Calculated results with some random noise added

formula & symmetry & case & theory & remark & result \\
\hline
4H-silicon carbide & - & vanadium incorporated on the Si sublattice adjacent to a Si monovacancy & approximate HSE06 hybrid DFT & vanadium_Si–v_Si can rearrange into a lower defect; v_Si can rearrange into a lower defect & binding energy of the complex (vanadium_Si[1−] + V_Si[2−] ⇌ (vanadium_Si–V_Si)[3−], positive means attraction) 0.35 eV \\
β-gallium oxide & - & C incorporated on the O sublattice adjacent to S incorporated on the O sublattice & approximate HSE06 hybrid DFT & at or just beyond a band edge in HSE06 & (0/2−) charge transition level above the VBM 4.22 eV \\
monoclinic HfO2 & P21/c & Sc on Hf's site next to W on Hf's site & approximate HSE06 hybrid DFT & - & binding energy of the complex (Sc_Hf[0] + W_Hf[2+] ⇌ (Sc_Hf–W_Hf)[2+], positive means attraction) 0.52 eV \\
α-alumina & - & La incorporated on the Al sublattice adjacent to an Al monovacancy & approximate HSE06 hybrid DFT & La_Al–v_Al(-3) may not be converged; La_Al–v_Al can rearrange into a lower defect & (1−/3−) charge transition level above the VBM 2.46 eV \\
diamond cubic silicon & - & substitutional N adjacent to substitutional N & approximate HSE06 hybrid DFT & - & binding energy of the complex (neutral pair from neutral constituents, positive means attraction) 2.56 eV \\
wurtzite AlN & P63mc & S on N's site next to interstitial N & approximate HSE06 hybrid DFT & S_N–N_i(+4) has rearranged away from the named sites; S_N–N_i(+4) may not be converged & binding energy of the complex (S_N[1+] + N_i[3+] ⇌ (S_N–N_i)[4+], positive means attraction) -1.07 eV \\
wurtzite gallium nitride & P6_3mc & Ca incorporated on the Ga sublattice adjacent to a N monovacancy & approximate HSE06 hybrid DFT & - & binding energy of the complex (neutral pair from neutral constituents, positive means attraction) 4.17 eV \\
monoclinic zirconia & P2_1/c & C incorporated on the O sublattice adjacent to Sr incorporated on the Zr sublattice & approximate HSE06 hybrid DFT & the host may rearrange around Sr_Zr(0) & binding energy of the complex (neutral pair from neutral constituents, positive means attraction) 4.38 eV \\
α-quartz silica & P3_221 & C incorporated on the O sublattice adjacent to Hf incorporated on the Si sublattice & approximate HSE06 hybrid DFT & C_O–Hf_Si(+2) may not be converged; C_O–Hf_Si(+1) may not be converged; the host may rearrange around C_O–Hf_Si(+1); the host may rearrange around C_O–Hf_Si(+2) & (2+/1+) charge transition level above the VBM 1.82 eV \\
HfZrO4 & Pc & Mg on Hf's site next to Mg on Hf's site, an ordered alloy & approximate HSE06 hybrid DFT & the host may rearrange around Mg_Hf–Mg_Hf(0); the host may rearrange around Mg_Hf–Mg_Hf(-2) & (0/2−) charge transition level above the VBM 1.62 eV \\